These calculated values have been blurred a little, so none is exact

## silicon, nearest-neighbor pair of an O interstitial and a H_i interstitial
approximate HSE06 results
fixed-charge binding energy for H_i(+1) + O_i(0) → H_i–O_i(+1): -0.57 eV

## LaAlO3, Co_i, q = +1, rhombohedral
approximate r2SCAN results
remark: At the highest saddle the closed shell isn't the lowest electronic state; If the spin changes on the way, to 2 unpaired electrons, the barrier in r2SCAN could be as low as 1.99 eV; If the spin changes on the way, to 2 unpaired electrons, the barrier in HSE06 could be as low as 1.74 eV
hopping barrier for long-range diffusion (along [1 2 -1]): 3.23 eV